- Mg in Ag at 600 K: ML-DFT-r2SCAN free energy of segregation to grain boundaries -0.14 eV
- Cd₂MnO₄ [I4₁/acd], interstitial Cd diffusion, ion charge: 2, path: the easiest: ML-r2SCAN+U on a learned potential's paths migration barrier 0.20 eV
- Cs₅H₂F₃ [P-1]: ML-DFT-HSE06 electronic permittivity 2.47
- NiCo₂O₄ [I4₁/amd]: ML-DFT-r2SCAN shear modulus 85 GPa
- P6₃/mmc Ta₂GaC(0001)/Fd-3m Si(111) Schottky contact: ML-r2SCAN+rVV10 with HSE06 band edges (remark: this method failed a lab check) electron barrier 0.38 eV
- Fdd2 Sr₃P₄(100)/P4₂/mnm ZnSb₂O₆(100) heterojunction: ML-r2SCAN+rVV10 with HSE06 band edges valence offset (film less substrate) 2.97 eV
- Rb₄MgNpSnTe₆ [Cm]: ML-r2SCAN+rVV10 static permittivity 14.0
- Pb(100)/1L α-In₂Se₃ (octahedral In down): ML-r2SCAN+rVV10 unrelaxed work of separation 0.48 J/m²
- Al0.375Ga0.625As/Al0.9375Ga0.0625As on In0.8125Ga0.1875P(001): ML-HSE06 + spin-orbit coupling (remark: this method failed a lab check) hole barrier from the first layer into the second 0.34 eV
- La₂CaTiO₆ [Pnnm], point defect v_O: ML-DFT-HSE06 (remark: further charges may be stable) transition level above valence band (+1/0) 4.15 eV
- interface between Pd(111) and Ta-ended Ta₂AlC(0001) (211 MAX type): ML-r2SCAN+rVV10 (remark: this method failed a lab check) work of separation 5.67 J/m²
- Bi [R-3m], isolated Mg solute atom: ML-r2SCAN+rVV10 heat of solution from its element 0.38 eV
- a-Ti–Ge–O–N (19.9 at.% Ti, 16.3 at.% Ge, 46.6 at.% O and 17.2 at.% N): ML-DFT-r2SCAN (remark: a learned potential made the glass) formation energy -2.04 eV/atom
- a-Ti₁₈.₁Y₁₄.₉Nb₂.₅O₆₄.₆: ML-r2SCAN+rVV10 (remark: a learned potential made the glass) formation energy -3.56 eV/atom
- Ag₂HgSiSe₃S [Cm], point defect Cuᵢ: an ML model of the study of a defect (r2SCAN+rVV10, against HSE06's band edges) (remark: further charges may be stable) defect's formation energy in mid-gap, under the growth that favours it 0.64 eV
- a-Al₂O₃ covered by largely disordered Al₃Ir: ML-DFT-r2SCAN (remark: a learned potential made the glass; this method failed a lab check) effective work function 3.63 eV
- Li2HfZrAg2F12 [P-62m], F vacancy, in the growth that favours it most: ML-r2SCAN with HSE06 band edges (remark: further charges may be stable) formation energy with Fermi level in mid gap 2.35 eV
- FeMn₄S₈ [C2/m], point defect v_S (q = 0), S-rich chemical potentials: ML-DFT-r2SCAN defect formation energy 1.33 eV
- Pm-3m NiAl(110) on C2/c SrSiO3(11-1): ML-r2SCAN+rVV10 with HSE06 band edges (remark: this method failed a lab check) electron barrier 1.91 eV
- crystalline MoZrN2 on amorphous SiO2: ML-DFT-r2SCAN (remark: a learned potential made the glass) unrelaxed work of separation 1.37 J/m²
- Pb2CdF6 [Cmce], (131) surface: ML-DFT-r2SCAN ionization potential 7.36 eV
- LiGdMg6B8Al8O32 [P1]: ML-DFT-r2SCAN bulk modulus 183 GPa
- Y₂NiSiO₆ [Pca2₁]: ML-r2SCAN+U bulk modulus 147 GPa
- β-NaGaO₂, point defect v_O (q = 0), O-rich chemical potentials: ML-DFT-r2SCAN defect formation energy 4.57 eV
- ordered Mg₀.₅Cd₀.₅S [Pnma]: ML-r2SCAN+rVV10 mean electron mass 0.264 electron masses
- Cs₂ReH₉ [P-62m], (11-21) surface plane: ML-DFT-r2SCAN surface energy 0.13 J/m²
- C₁₆H₁₂CdN₆O₄ [C2/c], point defect v_C (q = 0), C-rich chemical potentials: ML-r2SCAN+rVV10 defect formation energy 0.36 eV
- TbGa [Pm-3m], (211) surface plane: ML-DFT-r2SCAN work function 3.31 eV
- Ba₂Sr₃NiCu₄ [Cmcm], (010) surface plane: ML-DFT-r2SCAN work function 2.34 eV
- Ta₂V₂PdAu [Pnma]: ML-DFT-r2SCAN resistivity at 300 K 100 μΩ cm
- Ba₂RhInN [P4/mmm], (112) surface plane: ML-RPBE adsorption energy of O by RPBE -1.01 eV
- C₂H₆TlF₂B [C2/c]: ML-r2SCAN+rVV10 mean electron mass 0.98 electron masses